Estimated by a model fitted to DFT

alpha-quartz SiO2, complex of a S dopant on an O site and a Br dopant on an O site by ML-estimated HSE06 -> pair binding energy (Br_O (q = +1) + S_O (q = +1) → (Br_O–S_O) (q = +2), isolated defects minus complex) -0.34 eV
rock-salt MgO, complex of a N dopant on an O site and a C dopant on an O site by ML-predicted HSE06 -> pair binding energy (C_O (q = -1) + N_O (q = -1) → (C_O–N_O) (q = -2), isolated defects minus complex) -0.24 eV
α-Ge, complex of a N interstitial defect and a Zn substitutional by surrogate HSE06 -> pair binding energy (Zn_Ge (q = -2) + N_i (q = +1) → (Zn_Ge–N_i) (q = -1), isolated defects minus complex) 1.08 eV
diamond cubic Si in Fd-3m, interstitial Mn next to interstitial Mn by estimated HSE06 -> pair binding energy (Mn_i (q = +1) + Mn_i (q = +1) → (Mn_i–Mn_i) (q = +2), isolated defects minus complex) 0.77 eV